Surrogate-model predictions

crystal  method  remark  interfacial work of separation [J/m²]
P4₂/mnm CoGa₃(100) deposited on Fm3̄m LaTe(100)  estimated r2SCAN+rVV10  -  1.7
Fm-3m Ir(111) on Fm-3m PtSn2(110)  estimated r2SCAN+rVV10  -  2.9
Fm3̄m Co₂FeAl(100) deposited on P6₃/mcm Hf₅Si₃(0001)  estimated r2SCAN+rVV10  -  4.2
Pmmn Cu₃Sn(100) deposited on I4/mcm Hf₂Ge(112)  estimated r2SCAN+rVV10  -  2.9
P6₃/mmc Mo₂GaC(0001) deposited on Imma Zn₂SnO₄(101) [spinel (111)]  estimated r2SCAN+rVV10  this method failed a lab check: work of separation  2.9
Fd3̄m ScNi₂(111) deposited on P4/nmm LaSF(001)  estimated r2SCAN+rVV10  this method failed a lab check: work of separation  1.8
I4/mmm Ba₂ZrS₄(110) deposited on R3̄m NaYS₂(0001)  estimated r2SCAN+rVV10  -  0.3
P6222 NbGe2(10-10) on R-3m PtCoO2(01-12)  estimated r2SCAN+rVV10  -  2.5
Fm3̄m Al(111) deposited on Ama2 Sr₂SnS₄(010)  estimated r2SCAN+rVV10  this method failed a lab check: work of separation  0.5
Pm3̄m VIr₃(100) deposited on P6₃/mmc Cd(0001)  estimated r2SCAN+rVV10  -  3.2
F4̄3m CdSe(100) deposited on P6₃/mmc SrAgP(101̄0)  estimated r2SCAN+rVV10  -  1.4
Pm3̄n Nb₃Pt(111) deposited on I4/mcm CoSn₂(100)  estimated r2SCAN+rVV10  -  3.2
P2₁/m TaSe₃(101̄) deposited on P6₃/mmc Zr(101̄0)  estimated r2SCAN+rVV10  -  2.5
P3̄m1 Ge₂As₂Te₅(0001) deposited on Cmcm NaAlF₄(010)  estimated r2SCAN+rVV10  -  0.2
P6/mmm ThIr₅(0001) deposited on P6₃mc BeO(0001)A  estimated r2SCAN+rVV10  this method failed a lab check: work of separation  1.9
I4/mmm Na2HgO2(110) on F-43m ZnSe(110)  estimated r2SCAN+rVV10  -  0.5
Pnma Sb₂Se₃(100) deposited on P4/nmm LaCuOSe(102)  estimated r2SCAN+rVV10  -  0.5
Pnma FeB(001) deposited on Pnma NdScO₃(001)  estimated r2SCAN+rVV10  this method failed a lab check: work of separation  1.7
Fm3̄m PbSe(110) deposited on P2₁/c SrNb₂O₆(010)  estimated r2SCAN+rVV10  -  0.6
Fm-3m Au(100) on Fm-3m KH(100)  estimated r2SCAN+rVV10  this method failed a lab check: work of separation  0.9
I-42d AgGaSe2(101) on P-4m2 InGaAs2(100) [zincblende (110)]  estimated r2SCAN+rVV10  -  0.6
R3̄m B₁₃C₂(011̄2) deposited on P2₁ HfZrO₄(102̄) [ferroelectric hafnia (210)]  estimated r2SCAN+rVV10  this method failed a lab check: work of separation  3.2
Hf(0001) on BeAl2O4(101) (olivine structure)  estimated r2SCAN+rVV10  this method failed a lab check: a work of adhesion's change between two substrates  2.3
Fd3̄m YIr₂(110) deposited on Fm3̄m Rh(110)  estimated r2SCAN+rVV10  -  5.2